Ta2Zr2C3Sn2(0001) slab in P-3m1 / ML-GGA-PBEsol / work function φ 5.05 eV
Cr2Ru3Ge(0001) slab in P-3m1 / ML-RPBE / work function φ 4.49 eV
LaGa3 in P63/mmc, (10-11) surface / ML-r2SCAN meta-GGA / work function φ 3.95 eV
HfGe4Bi5(010) slab in Pca21 / ML-r²SCAN+rVV10 / work function φ 4.07 eV
Pt8AgAu2(100) slab in Pna21 / ML-r2SCAN meta-GGA / work function φ 5.44 eV
CuCd3 in P63/mmc, (10-11) surface / ML-r²SCAN+rVV10 / work function φ 4.23 eV
EuTl2Al2 in I4/mmm, (001) surface / ML-r2SCAN meta-GGA / work function φ 3.10 eV
Tm3GeSe2(010) slab in Immm / ML-r2SCAN meta-GGA / work function φ 2.91 eV
LuHf3C4(001) slab in Cmmm / ML-r2SCAN meta-GGA / work function φ 4.16 eV
Ba4O(101) slab in I41/amd / ML-r²SCAN+rVV10 / work function φ 2.33 eV
CsTa6Nb12C9O6(11-21) slab in P-31m / ML-r2SCAN meta-GGA / work function φ 3.48 eV
Th3Ga5(110) slab in Cmcm / ML-r2SCAN meta-GGA / work function φ 3.64 eV
Sc3MoRe2(151) slab in Cmmm / ML-r2SCAN meta-GGA / work function φ 3.43 eV
SrCu3PtTe2(101) slab in P4/nmm / ML-GGA-PBEsol / work function φ 4.10 eV
Y7Te2Se6(10-10) slab in P63/mmc / ML-r2SCAN meta-GGA / work function φ 3.33 eV
ordered InSn3Te0.5Se0.5As2(100) slab in Pmma / ML-r²SCAN+rVV10 / work function φ 4.43 eV